Estimated by a model fitted to DFT

formula  functional  remark  result
Im-3m V(110) on P4/nmm BaZrN2(001)  ML-r2SCAN+rVV10  this method failed a lab check: work of separation  ideal work of separation (W<sub>sep</sub>) 0.91 J m-2
cubic LaSe(100)/NaCl-type NaI(100) interface  ML-r2SCAN+rVV10  this method failed a lab check: work of separation  ideal work of separation (W<sub>sep</sub>) 0.78 J m-2
tetragonal FeNi(100)/triclinic Mg<sub>2</sub>V<sub>2</sub>O<sub>7</sub>(010) interface  ML-r2SCAN+rVV10  this method failed a lab check: work of separation  ideal work of separation (W<sub>sep</sub>) 1.88 J m-2
Ca(001) coating on rutile-type GeO<sub>2</sub>(101)  ML-r2SCAN+rVV10  this method failed a lab check: a work of adhesion's change between two substrates  separation work 3.62 J m-2
orthorhombic Fe<sub>3</sub>Al<sub>2</sub>Si<sub>4</sub>(021)/cubic Cu<sub>3</sub>Au(100) interface  ML-r2SCAN+rVV10  -  ideal work of separation (W<sub>sep</sub>) 3.43 J m-2
Imm2 SrSi6N8(100) on P42/ncm AuBr(001)  ML-r2SCAN+rVV10  -  ideal work of separation (W<sub>sep</sub>) 0.3 J m-2
Pm-3m YAg(111) on P4/nmm AcOBr(001)  ML-r2SCAN+rVV10  this method failed a lab check: work of separation  ideal work of separation (W<sub>sep</sub>) 0.41 J m-2
cubic Ir(110)/tetragonal CuInSe<sub>2</sub>(110) interface  ML-r2SCAN+rVV10  this method failed a lab check: work of separation  ideal work of separation (W<sub>sep</sub>) 2.56 J m-2